- (101̄) CsAgZrS₃ surface (space group P2₁/m, No. 11): ML-r2SCAN+rVV10 valence band maximum below the vacuum level 2.32 eV
- (111̄) Ca₆La₂Al₃IrO₁₅ surface (space group C2/m, No. 12): ML-r2SCAN valence band maximum below the vacuum level 3.42 eV
- scandium disilicate (Sc₂Si₂O₇) (space group P1̄, No. 2), (102̄) surface: ML-r2SCAN valence band maximum below the vacuum level 7.38 eV
- (001) LaYTe₂F₂ surface (space group P1̄, No. 2): ML-r2SCAN+rVV10 valence band maximum below the vacuum level 5.57 eV